Properties predicted by machine learning for real and hypothetical materials (not calculations):

| formula | theory | remark | result |
|---|---|---|---|
| F-43m ZnTe(110) on Pnma Sb2S3(100) | ML-r2SCAN+rVV10 with HSE06 band edges | - | VBO (ZnTe − Sb2S3) 0.8 eV |
| CuGaS2(101) covered by ZnO(10-10) | ML-r2SCAN+rVV10 with HSE06 band edges | - | VBO (ZnO − CuGaS2) -1.5 eV |
| Cs2S3(110) covered by SrZn2As2(10-11) | ML-r2SCAN+rVV10 with HSE06 band edges | - | VBO (SrZn2As2 − Cs2S3) 1.3 eV |
| cubic ZnS(100) covered by NaNO3(10-14) | ML-r2SCAN+rVV10 with HSE06 band edges | - | VBO (NaNO3 − ZnS) -2.7 eV |
| hexagonal ZnS(10-10) [4H polytype] covered by BaHfN2(001) | ML-r2SCAN+rVV10 with HSE06 band edges | - | VBO (BaHfN2 − ZnS) 1.8 eV |
| SeO2(100) covered by tetragonal ZrO2(001) | ML-r2SCAN+rVV10 with HSE06 band edges | - | VBO (ZrO2 − SeO2) 0.6 eV |
| Ibam SiSe2(110) on F-43m AlSb(110) | ML-r2SCAN+rVV10 with HSE06 band edges | - | VBO (SiSe2 − AlSb) -1.6 eV |
| Mg2Sn(110) covered by Ag2MoO4(111), coincidence cell 2 | ML-r2SCAN+rVV10 with HSE06 band edges | - | VBO (Ag2MoO4 − Mg2Sn) -2.3 eV |
| RbLaO2(0001) covered by Cu3TaTe4(100) | ML-r2SCAN+rVV10 with HSE06 band edges | - | VBO (Cu3TaTe4 − RbLaO2) -0.1 eV |
| I-42m Ag2ZnSnS4(001) on Imma NiFe2O4(011) [spinel (111)] | ML-r2SCAN+rVV10 with HSE06 band edges | - | VBO (Ag2ZnSnS4 − NiFe2O4) 0.9 eV |
| PtAs2(100) covered by Cu3NbSe4(110) | ML-r2SCAN+rVV10 with HSE06 band edges | - | VBO (Cu3NbSe4 − PtAs2) -0.4 eV |
| Pm-3m Na3OCl(110) on F-43m SiC(110), fit 3 | ML-r2SCAN+rVV10 with HSE06 band edges | - | VBO (Na3OCl − SiC) 0.0 eV |
| Ba3TiS5(001) covered by RbPrSe2(10-11) | ML-r2SCAN+rVV10 with HSE06 band edges | 4f levels left out | VBO (RbPrSe2 − Ba3TiS5) -0.5 eV |
| RbAu(110) covered by perovskite CaSnO3(010) | ML-r2SCAN+rVV10 with HSE06 band edges | - | VBO (CaSnO3 − RbAu) -2.9 eV |
| Fm-3m CaTe(100) on Fm-3m Ba2MgWO6(100) | ML-r2SCAN+rVV10 with HSE06 band edges | - | VBO (CaTe − Ba2MgWO6) 3.4 eV |
| Fm-3m BaTe(100) on F-43m BeSe(110) | ML-r2SCAN+rVV10 with HSE06 band edges | - | VBO (BaTe − BeSe) 1.1 eV |
| rhombohedral Al2O3(01-12) covered by Rb2SnCl6(111) | ML-r2SCAN+rVV10 with HSE06 band edges | - | VBO (Rb2SnCl6 − Al2O3) -0.6 eV |
| CdZnTe2(100) [zincblende (110)] covered by cubic C(100) | ML-r2SCAN+rVV10 with HSE06 band edges | - | VBO (C − CdZnTe2) -0.3 eV |
| CsHgF3(110) covered by La2Zr2O7(110) | ML-r2SCAN+rVV10 with HSE06 band edges | - | VBO (La2Zr2O7 − CsHgF3) 0.4 eV |
| cubic C(111) covered by BaI2(001) | ML-r2SCAN+rVV10 with HSE06 band edges | - | VBO (BaI2 − C) 0.1 eV |
| I23 Bi12SiO20(110) on F-43m BP(111)B | ML-r2SCAN+rVV10 with HSE06 band edges | - | VBO (Bi12SiO20 − BP) -1.9 eV |
| Ge(110) covered by Na4OI2(001) | ML-r2SCAN+rVV10 with HSE06 band edges | - | VBO (Na4OI2 − Ge) -1.3 eV |
| La2TiO5(001) covered by SrHBr(001) | ML-r2SCAN+rVV10 with HSE06 band edges | - | VBO (SrHBr − La2TiO5) -0.3 eV |
| CuInS2(110) covered by Cu2ZnSiS4(110) | ML-r2SCAN+rVV10 with HSE06 band edges | - | VBO (Cu2ZnSiS4 − CuInS2) -0.1 eV |
| InN(10-10) covered by hexagonal MoS2(0001) | ML-r2SCAN+rVV10 with HSE06 band edges | - | VBO (MoS2 − InN) 0.1 eV |
| Pnma Sr2Ge(001) on Cmc21 Bi2GeO5(100) | ML-r2SCAN+rVV10 with HSE06 band edges | - | VBO (Sr2Ge − Bi2GeO5) 2.9 eV |
| Fm-3m NaBr(100) on F-43m AlP(100) | ML-r2SCAN+rVV10 with HSE06 band edges | - | VBO (NaBr − AlP) -2.4 eV |
| NaCl(100) covered by rhombohedral Al2O3(0001) | ML-r2SCAN+rVV10 with HSE06 band edges | - | VBO (Al2O3 − NaCl) 0.2 eV |
| BaHCl(001) covered by LaSeF(10-10) | ML-r2SCAN+rVV10 with HSE06 band edges | - | VBO (LaSeF − BaHCl) 0.7 eV |
| 4H SiC(10-10) covered by KBr(100) | ML-r2SCAN+rVV10 with HSE06 band edges | - | VBO (KBr − SiC) -1.9 eV |
| Cu3TaSe4(100) covered by MgSc2S4(110) | ML-r2SCAN+rVV10 with HSE06 band edges | - | VBO (MgSc2S4 − Cu3TaSe4) -0.8 eV |
| tetragonal HfO2(001) covered by Rb2PtCl6(100) | ML-r2SCAN+rVV10 with HSE06 band edges | - | VBO (Rb2PtCl6 − HfO2) 1.6 eV |